Estimates for ideal, clean interfaces

According to estimated r²SCAN+rVV10, cubic La (100)/tetragonal WO3 (001) (remark: this method failed a lab check: work of separation) has a work per unit area to separate the interface into two free surfaces of 4.19 J/m². At the estimated r²SCAN+rVV10 level, hexagonal YCu5 (0001)/trigonal AlPO4 (0001) (remark: this method failed a lab check: work of separation) shows a work per unit area to separate the interface into two free surfaces of 1.99 J/m². At the estimated r²SCAN+rVV10 level, bcc W (111)/cubic Ge (111) (remark: this method failed a lab check: work of separation) shows a work per unit area to separate the interface into two free surfaces of 3.52 J/m². According to estimated r²SCAN+rVV10, Fm-3m HfC(100) on P63/mmc TlInS2(0001) (remark: this method failed a lab check: work of separation) has a work per unit area to separate the interface into two free surfaces of 0.45 J/m². According to estimated r²SCAN+rVV10, Fm-3m Co2FeAl(110) on F-43m LiZnP(110) (remark: this method failed a lab check: work of separation) has a work per unit area to separate the interface into two free surfaces of 2.41 J/m². At the estimated r²SCAN+rVV10 level, pyrite-type PdSb2 (111)/MAX-phase V2GaC (0001) shows a work per unit area to separate the interface into two free surfaces of 3.33 J/m². According to estimated r²SCAN+rVV10, I4/m Zr5Te4(100) on Fm-3m Rb2S(110) (remark: this method failed a lab check: work of separation) has a work per unit area to separate the interface into two free surfaces of 0.49 J/m². At the estimated r²SCAN+rVV10 level, tetragonal Zr3Te (110)/cubic Co2MnGa (110) shows a work per unit area to separate the interface into two free surfaces of 3.99 J/m². According to estimated r²SCAN+rVV10, cubic MgAu (110)/hexagonal PtSn (10-10) has a work per unit area to separate the interface into two free surfaces of 1.58 J/m². At the estimated r²SCAN+rVV10 level, Pm-3m YAg(110) on I-42m Cu2ZnSiTe4(001) (remark: this method failed a lab check: work of separation) shows a work per unit area to separate the interface into two free surfaces of 1.5 J/m². At the estimated r²SCAN+rVV10 level, orthorhombic Cr3C2 (101)/tetragonal CuGaSe2 (101) (remark: this method failed a lab check: work of separation) shows a work per unit area to separate the interface into two free surfaces of 2.13 J/m². At the estimated r²SCAN+rVV10 level, tetragonal Ba2CaWO6 (110)/chalcopyrite MgGeP2 (001) shows a work per unit area to separate the interface into two free surfaces of 1.44 J/m². At the estimated r²SCAN+rVV10 level, orthorhombic Ag3Sn (001)/hexagonal Co (10-11) shows a work per unit area to separate the interface into two free surfaces of 2.69 J/m². At the estimated r²SCAN+rVV10 level, P4/mbm Hf3Si2(110) on Fm-3m Co2FeAl(100) shows a work per unit area to separate the interface into two free surfaces of 4.8 J/m². At the estimated r²SCAN+rVV10 level, tetragonal NbP (001)/cubic LaPd3 (100) shows a work per unit area to separate the interface into two free surfaces of 4.05 J/m². According to estimated r²SCAN+rVV10, rhombohedral Bi3Se4 (0001)/rhombohedral GeTe (11-20) (remark: this method failed a lab check: work of separation) has a work per unit area to separate the interface into two free surfaces of 0.27 J/m².